Learned estimates of DFT results for known or invented materials:

Calculations on Pr3Nb15Ga9RuPt2 [Immm, No. 71] with ML-DFT-r2SCAN yield a smallest eigenvalue of the unscreened plasma frequency tensor of 1.88 eV.

With ML-DFT-r2SCAN, we obtain for Tl2OsO2F4 [I4/mmm, No. 139] a me* in the ab plane of 2.9 m0.

Calculations on BaCaGa3SbRh4 [P3m1, No. 156] with ML-DFT-r2SCAN yield a solar energy absorption of an opaque layer of 43.9 %.

With ML-DFT-r2SCAN, we obtain for FeZrF7 (iron zirconium fluoride) [P-1, No. 2] a valence-band density-of-states effective mass of 14.4 m0.